| Compound | Symmetry | Case | Functional | Remark | Result |
|---|---|---|---|---|---|
| kotoite-type Mg3(BO3)2 | - | Be_{B} | ML-r2SCAN with HSE06 band edges | further charges may be stable | (0/-) charge transition level above the VBM 1.87 eV |
| Fe4AlGe | Pmc21 | (110) surface | ML-r2SCAN | - | E_vac − E_F 4.46 eV |
| hexagonal Cu3Nb2N3S | P63/mmc, hexagonal | Nb_Cu + Cu_Nb antisite pair, charge: 0 | ML-r2SCAN | - | E_f (close antisite pair) 4.08 eV |
| triclinic CuPbCSe3O10 | P1, triclinic | - | ML-r2SCAN+rVV10 | - | predicted bandgap 1.55 eV |
| Ca2N/MoSi2N4 monolayer junction | - | - | ML-r2SCAN+rVV10 with HSE06 band edges | this method failed a lab check | n-type barrier height -0.19 eV |
| orthorhombic NaSi2N3 | Cmc21, orthorhombic | Sn_{Na} | ML-r2SCAN with HSE06 band edges | further charges may be stable | (0/-) charge transition level above the VBM 4.11 eV |
| tetragonal calcium manganese silicide CaMn2Si4 | I4/mmm, tetragonal | - | ML-r2SCAN | - | compression modulus 90 GPa |
| GaAs0.0625Sb0.9375/AlP heterojunction grown on GaAs(001) | - | - | ML-HSE06+SOC | this method failed a lab check | VBO (GaAs0.0625Sb0.9375 relative to AlP) 1.96 eV |
| Ta2Nb3 | Fmmm | - | ML-r2SCAN | - | compression modulus 185 GPa |
| monoclinic Y4N2O2S | C2/m, monoclinic | - | ML-r2SCAN | - | modulus of rigidity (G) 57 GPa |
| orthorhombic thallium neptunium oxide Tl2NpO6 (311) | Pbcn, orthorhombic | - | ML-r2SCAN | - | E_surf 0.53 J m⁻² |
| amorphous HfSiO4 with an Ag3Ir overlayer | - | - | ML-r2SCAN | a learned potential made the glass | unrelaxed work of adhesion 0.37 J m⁻² |
| cubic LaPd3(111)/tetragonal CaO2(001) | - | - | ML-r2SCAN+rVV10 with HSE06 band edges | this method failed a lab check | n-type barrier height 2.56 eV |
| Al21InB2N24 | P3 | Al on N's site | ML-HSE06 | further charges may be stable | (0/-) charge transition level above the VBM 3.93 eV |
| Y12Hf4Nb3Al12Ni4Ge | P-6 | - | ML-r2SCAN | - | compression modulus 90 GPa |
| monoclinic KLa2InCuSe5 | P2, monoclinic | - | ML-r2SCAN+rVV10 | - | hole mass 1.44 m₀ |